Source of all values: a machine-learned model estimating the named method's output, not calculations or measurements. Some random noise has been added.

Q: What is the ML-predicted r2SCAN+rVV10 relaxed work of adhesion for the Ru(0001)/rock salt-type MgO(001) stack with 1.0e15 atoms/cm² of Zr between the layers (remark: this method failed a lab check: a work of adhesion's change between two substrates)? A: 1.39 J/m2.
The ML-predicted HSE06 value of the binding energy (drop in energy from two distant neutral defects to one neutral pair) for Hf on the Si sublattice and one Hf atom in place of a host Si atom side by side in silicon is 1.9 eV.
The ML-predicted HSE06 functional places the complex binding energy (sum of the two neutral formation energies minus that of the neutral pair) for a vacancy left by a missing O atom next to Cl at an interstitial site in rutile GeO2 at 8.0 eV.
For the nearest-neighbour pair of the B interstitial and substitutional Sn in Ge (Fd-3m), the pairing energy (isolated neutral defects minus neutral pair, positive if bound) expected from ML-predicted HSE06 is 0.7 eV.
According to ML-predicted r2SCAN, the best-site segregation energy (interface minus semiconductor interior) for an interstitial F atom at the interface that Si(001) forms with Ti3Sb (relaxed from COD 1531827) (remark: an idealized interface) equals about -1.9 eV.
If ML-predicted HSE06 is used for S at a site normally held by O and C occupying one O site side by side in hexagonal La2O3, the resulting defect binding energy (pair and separate parts all uncharged, positive means bound) is about 0.2 eV.
Within ML-predicted r2SCAN, the segregation energy per atom (most stable interface position minus a position inside the semiconductor) for the Ta interstitial at the junction of Mg and Ge(001) (remark: an idealized interface) comes to about -2.3 eV.
For a system consisting of Sb(0001) in contact with Sr-ended SrMoO3(001) (cubic perovskite structure) across an interface containing H impurities at 1.2e15 cm⁻² (remark: this method has passed no lab check, and failed one on pairs that react), the ML-predicted r2SCAN+rVV10 film-substrate work of separation (including relaxation, with the impurity remaining on the surface where it is more stable) is 0.4 J/m².
Our ML-predicted r2SCAN estimate of the best-site segregation energy (interface minus semiconductor interior) for an extra vanadium atom between lattice sites at the junction of CuGa2 (relaxed from COD 1524302) and Si(111) (remark: an idealized interface) is -1.19 eV.
The solute segregation energy (energy with the dopant at its preferred interface site less that with it in the semiconductor) obtained with ML-predicted r2SCAN for Ge occupying one Si site located at the Si(110)/La2Ni3 boundary (remark: an idealized interface) is -0.3 eV.
When the nearest-neighbour pair of Ca substituting for Si and the B-on-Ge substitution in SiGe, ordered as zinc blende (the real alloy is random) is treated with ML-predicted HSE06, the binding energy (neutral pair relative to its separate neutral parts, positive if bound) is about 1.1 eV.
The ML-predicted HSE06 prediction for the binding energy (cost of moving the two defects far apart, all species neutral) of one P atom in place of a host Al atom as a nearest neighbour of Si on the As sublattice in zinc-blende AlAs is 2.74 eV.
At the ML-predicted r2SCAN level, the segregation energy (final minus initial energy as the dopant leaves the semiconductor interior for the best interface site) for a single F interstitial at the boundary between Si(001) and a film of TiIr (remark: an idealized interface) is -1.6 eV.
The short answer is that the ML-predicted r2SCAN segregation energy (negative when the best interface site is more stable than a site inside the semiconductor) for a substitutional Be atom located at the Si(001)/Na boundary (remark: an idealized interface) is -1.2 eV.
With the ML-predicted r2SCAN+rVV10 functional, the work of separation after relaxation for the Ru(0001)/Si-ended X1 oxyorthosilicate-type La2SiO5(010) interface with an amount of Mg equivalent to 2/3 ML (remark: this method failed a lab check: a work of adhesion's change between two substrates) works out to 1.4 J/m².
Result for the vanadium interstitial bound to a vacancy whose nearest neighbours include two Sb in Ge (Fd-3m), ML-predicted HSE06 level, neutral-interstitial binding energy: about 2.3 eV.
Using ML-predicted r2SCAN, we find that the solute segregation energy (energy with the dopant at its preferred interface site less that with it in the semiconductor) for As occupying one Si site at the plane of contact between EuSi2 (ThSi2 type) and Si(001) (remark: an idealized interface) is about -1.79 eV.
